Properties predicted by machine learning for possibly hypothetical materials (not calculations):

formula, space group, method, Fröhlich coupling constant α for electrons
Ba5Sr2Zn2Bi2Sb2Pd, P-4, ML-r2SCAN+rVV10 and r2SCAN, 0.81